Surrogate-model predictions

| Crystal | Space group | Case | Theory | Remark | Result |
|---|---|---|---|---|---|
| Al2O3 | R-3c | +4 state of Mn_int, corundum | ML-estimated r2SCAN | - | migration energy 3.67 eV |
| monoclinic ZrO2 | - | nearest-neighbour pair of Re at a site normally held by Zr and Sc on the Zr sublattice | surrogate HSE06 | shallow levels aren't counted | transition level below conduction band (0/-1) 1.31 eV |
| monoclinic HfO2 | P21/c | Si on O's site next to interstitial F | surrogate HSE06 | - | energy lowering upon pairing, Si_O(0) + F_i(-1) → Si_O–F_i(-1) 1.49 eV |
| wurtzite GaN | - | 1NN complex of B substituting for Ga with Ni at an interstitial site | surrogate HSE06 | - | stabilization energy of the pair in B_Ga(0) + Ni_i(+2) → B_Ga–Ni_i(+2) 1.03 eV |